# Learned estimates of DFT results for materials that may not exist (not first-principles results)

Q: What does ML-r²SCAN give for a neutral vacancy on the indium sublattice (VIn) in Sr2InSn2 (C2/m) (μ_In at the In-rich limit)?
A: The formation energy is 0.8 eV.

Q: What does ML-r²SCAN give for a neutral vacancy on the germanium sublattice (VGe) in Ba5Sr3Ca2Sn2Ge3 (Pnma) (μ_Ge at the Ge-rich limit)?
A: The formation energy is 2.5 eV.

Q: What does ML-r²SCAN give for a neutral vacancy on the oxygen sublattice (VO) in Sr3Nd4O12 (Im-3m) (μ_O at the O-rich limit)?
A: The formation energy is -0.2 eV.

Task: estimate the ML-r²SCAN result for a neutral vacancy on the oxygen sublattice (VO) in Sr2ZnHf2OS6 (P-4m2) (μ_O at the O-rich limit).
Answer: formation energy 6.2 eV

Q: What does ML-r²SCAN+U give for a neutral vacancy on the oxygen sublattice (VO) in Ca3Ga2O7 (Cmc2_1) (μ_O at the O-rich limit)?
A: The formation energy is 0.2 eV.

Task: estimate the ML-r²SCAN result for a neutral Mn vacancy in ZrMnSi (Pnma) (Mn-rich).
Answer: formation energy 2.3 eV

Task: estimate the ML-r²SCAN result for a neutral vacancy on the zirconium sublattice (VZr) in Zr6GaSn (Pm-3) (μ_Zr at the Zr-rich limit).
Answer: formation energy 1.8 eV

Task: estimate the ML-r²SCAN+rVV10 result for a neutral vacancy on the sulfur sublattice (VS) in La12Cu4Si3GeS28 (C2) (μ_S at the S-rich limit).
Answer: formation energy 2.4 eV

Task: estimate the ML-r²SCAN result for a neutral vacancy on the scandium sublattice (VSc) in Lu2ScGa3O9 (P6_3cm) (μ_Sc at the Sc-rich limit).
Answer: formation energy 14.7 eV

Q: What does ML-r²SCAN give for a neutral vacancy on the oxygen sublattice (VO) in CaBi2SiO6 (P2_1/c) (μ_O at the O-rich limit)?
A: The formation energy is 4.0 eV.

Task: estimate the ML-r²SCAN+rVV10 result for a neutral vacancy on the antimony sublattice (VSb) in LiZnSb (P6_3mc) (μ_Sb at the Sb-rich limit).
Answer: formation energy 2.7 eV

Q: What does ML-r²SCAN give for a neutral La vacancy in La2Al2Sn3 (C2/m) (La-rich)?
A: The formation energy is 3.4 eV.

Q: What does ML-r²SCAN give for a neutral vacancy on the selenium sublattice (VSe) in Cs7Pa4AsSe12 (C2/m) (μ_Se at the Se-rich limit)?
A: The formation energy is 3.4 eV.

Q: What does ML-r²SCAN give for a neutral vacancy on the phosphorus sublattice (VP) in TiMo35P19 (I4/mmm) (μ_P at the P-rich limit)?
A: The formation energy is 2.1 eV.

Task: estimate the ML-r²SCAN result for a neutral vacancy on the carbon sublattice (VC) in Ge7SiC8 (F-43m) (μ_C at the C-rich limit).
Answer: formation energy 2.3 eV

Q: What does ML-r²SCAN+rVV10 give for a neutral vacancy on the silver sublattice (VAg) in Rb2AgSnLiTe4 (P3m1) (μ_Ag at the Ag-rich limit)?
A: The formation energy is 0.6 eV.